Predictions of a model fitted to DFT for known or invented materials (not first-principles results)

| Formula | Symmetry | Method | Mean imaginary part of the interband dielectric function from 800 to 2500 nm |
|---|---|---|---|
| monoclinic Ga5Al2 intermetallic | C2/c | ML-r²SCAN | 99.8 |
| tetragonal V2Au2Mo intermetallic | P4/mbm | ML-r²SCAN | 48.3 |
| orthorhombic Sm5Al2Sb3Pt5 | Cmcm | ML-r²SCAN | 23.0 |
| tetragonal Hf4PoAsP4 | I4mm | ML-r²SCAN+rVV10 | 19.0 |
| tetragonal ordered PdIn0.5Al0.5 | P4/mmm | ML-r²SCAN | 9.6 |
| cubic Mn6Si3Ni5Pd | Fd-3m | ML-r²SCAN | 37.3 |
| Ca2Sn24Pt7Rh | P21/m | ML-r²SCAN | 47.5 |
| orthorhombic Y5PdIn2 intermetallic | Pbam | ML-r²SCAN | 37.6 |
| tetragonal LaHf2Pt3 intermetallic | P4/mmm | ML-r²SCAN | 33.6 |
| trigonal YSb2MoO2 | P-31c | ML-r²SCAN | 12.8 |
| tetragonal La2Rh4Ge3Ga | P-4m2 | ML-r²SCAN | 37.9 |
| tetragonal PtCu2Ag intermetallic | P4/mmm | ML-r²SCAN | 24.2 |
| rhombohedral ErAg4Zn5 intermetallic | R-3m | ML-r²SCAN | 50.8 |
| Ba2TiSi2 | Cmmm | ML-r²SCAN | 16.6 |
| orthorhombic ordered ScSr2Ge0.5Si0.5 | Amm2 | ML-r²SCAN | 16.9 |
| orthorhombic ScTiRu2 intermetallic | Immm | ML-r²SCAN | 13.6 |
| monoclinic BaAlZn11 intermetallic | C2/m | ML-r²SCAN | 68.4 |
| orthorhombic ordered Ba0.125Sr0.875AsPd | Pmma | ML-r²SCAN | 12.7 |
| hexagonal Hf2Ta3Pt intermetallic | P6_3/mmc | ML-r²SCAN | 46.0 |
| orthorhombic Mg2ZnNiMo6N2 | Imm2 | ML-r²SCAN | 45.8 |
| tetragonal calcium yttrium rhodium germanide (Ca2YRh4Ge3) | P-4m2 | ML-r²SCAN | 31.2 |
| rhombohedral zinc lanthanum hafnium telluride (ZnLa4Hf3Te8) | R-3m | ML-r²SCAN+rVV10 | 16.7 |
| tetragonal Ba2Zn7Ga intermetallic | P-4m2 | ML-r²SCAN | 38.8 |
| orthorhombic ruthenium tantalum silicide (Ru2TaSi) | Cmcm | ML-r²SCAN | 19.0 |
| cubic Zr11TlBi intermetallic | Fm-3m | ML-r²SCAN | 49.7 |
| tetragonal MgAl4Ga2CoIr2 | P4/mbm | ML-r²SCAN | 25.1 |
| LaTmNi4Li2 | P-6m2 | ML-r²SCAN | 36.7 |
| hexagonal Ni6CuV intermetallic | P-6m2 | ML-r²SCAN | 73.6 |
| trigonal Ni2Pt2Se3O3 | P3 | ML-r²SCAN | 17.6 |
| Hf2CTe2 | P-3m1 | ML-r²SCAN+rVV10 | 11.9 |
| trigonal Ir2Cu3 intermetallic | P-3m1 | ML-r²SCAN | 55.3 |
| orthorhombic Zr2YMg3Ga2Pt | Amm2 | ML-r²SCAN | 35.2 |